Machine-learning estimates, not calculations

formula & case & method & remark & result \\
\hline
4H-SiC & fluorine–sodium defect pair (F_C–Na_i) & ML-predicted DFT-HSE06 & - & Eb (neutral defects, isolated defects minus complex) 1.96 eV \\
baddeleyite-type HfO2 & sodium–sulfur defect pair (Na_Hf–S_O) & ML-DFT-HSE06 & - & Eb (Na_Hf (q = -3) + S_O (q = 0) → (Na_Hf–S_O) (q = -3), isolated defects minus complex) 0.8 eV \\
monoclinic ZrO2 & zirconium divacancy (V_Zr–V_Zr) & ML-estimated DFT-HSE06 & shallow levels aren't counted & (8-/6-) charge transition level above the VBM 2.73 eV \\
diamond cubic Si & nitrogen–nickel defect pair (N_i–Ni_i) & ML-DFT-HSE06 & - & Eb (N_i (q = +1) + Ni_i (q = 0) → (N_i–Ni_i) (q = +1), isolated defects minus complex) 0.76 eV \\